Estimates for ideal, clean interfaces

[estimated r2SCAN+rVV10] rhombohedral HgIn (01-12) on a cubic LiBr (100) substrate (remark: this method failed a lab check: work of separation): work of separation (WoS) = 0.34 J m-2
[estimated r2SCAN+rVV10] Re(0001) on Ti-ended Ti3AlC2(0001) (312 MAX structure) (remark: this method has passed no lab check, and failed one on pairs that react): interfacial cleavage energy = 5.17 J m-2
[estimated r2SCAN+rVV10] hexagonal SrCuAs (10-10) on a cubic InAs (110) substrate: work of separation (WoS) = 0.73 J m-2
[estimated r2SCAN+rVV10] Pnma BaH2(001) on I4/mmm Ca4As2O(101): work of separation (WoS) = 0.87 J m-2
[estimated r2SCAN+rVV10] Pt (001) deposited on layered boron nitride-type BN (0001) (remark: this method failed its lab check): interfacial cleavage energy = 0.49 J m-2
[estimated r2SCAN+rVV10] face-centered cubic Ni (111) on a hexagonal BN (0001) substrate (remark: this method failed a lab check: work of separation): work of separation (WoS) = 1.05 J m-2
[estimated r2SCAN+rVV10] Al(001) on YF3(001) (β-YF3 structure) (remark: this method failed a lab check: a work of adhesion's change between two substrates): interfacial cleavage energy = 0.56 J m-2
[estimated r2SCAN+rVV10] L12 Ni3Si (110) on a hexagonal SrPd5 (11-21) substrate: work of separation (WoS) = 3.37 J m-2
[estimated r2SCAN+rVV10] hexagonal MoP (10-10) on an orthorhombic NiGe (101) substrate: work of separation (WoS) = 2.48 J m-2
[estimated r2SCAN+rVV10] B2 HoHg (111) on a NaCl-type TbTe (100) substrate: work of separation (WoS) = 1.43 J m-2
[estimated r2SCAN+rVV10] cubic Fe (110) on a cubic GaAs (111)A substrate (remark: this method failed a lab check: work of separation): work of separation (WoS) = 2.48 J m-2
[estimated r2SCAN+rVV10] B35 CoSn (10-10) on a tetragonal BaS3 (100) substrate (remark: this method failed a lab check: work of separation): work of separation (WoS) = 1.57 J m-2
[estimated r2SCAN+rVV10] cubic Laves phase HfMo2 (110) on a tetragonal FePt (001) substrate: work of separation (WoS) = 4.8 J m-2
[estimated r2SCAN+rVV10] hexagonal AlN (10-10) on a calcium ferrite-type SrIn2O4 (100) substrate: work of separation (WoS) = 2.11 J m-2
[estimated r2SCAN+rVV10] cubic Laves phase NdPt2 (110) on a rhombohedral Ni3C (10-14) substrate: work of separation (WoS) = 3.57 J m-2
[estimated r2SCAN+rVV10] hexagonal VB2 (10-11) on a hexagonal BN (0001) substrate (remark: this method failed a lab check: work of separation): work of separation (WoS) = 0.35 J m-2
[estimated r2SCAN+rVV10] orthorhombic Ca3VN3 (010) on a rhombohedral ZnSnF6 (01-12) substrate: work of separation (WoS) = 1.15 J m-2
[estimated r2SCAN+rVV10] orthorhombic Mo2C (101) on a body-centered cubic Li (110) substrate: work of separation (WoS) = 2.47 J m-2
[estimated r2SCAN+rVV10] cubic V3Sn (111) on a cubic K2SnCl6 (111) substrate (remark: this method failed a lab check: work of separation): work of separation (WoS) = 1.89 J m-2
[estimated r2SCAN+rVV10] cubic ZrOS (110) on a cubic RuSi (110) substrate: work of separation (WoS) = 1.37 J m-2
[estimated r2SCAN+rVV10] orthorhombic perovskite SrRuO3 (010) on a tetragonal Zr3Te (100) substrate: work of separation (WoS) = 4.87 J m-2
[estimated r2SCAN+rVV10] orthorhombic Cr3C2 (001) on a cubic ScSe (100) substrate: work of separation (WoS) = 2.32 J m-2
[estimated r2SCAN+rVV10] tetragonal Nb3Si2 (100) on a tetragonal Nb4O5 (100) substrate: work of separation (WoS) = 3.66 J m-2
[estimated r2SCAN+rVV10] TaN (10-10) (P-62m) on a ferroelectric orthorhombic HfO2 (100) substrate (remark: this method failed a lab check: work of separation): work of separation (WoS) = 2.99 J m-2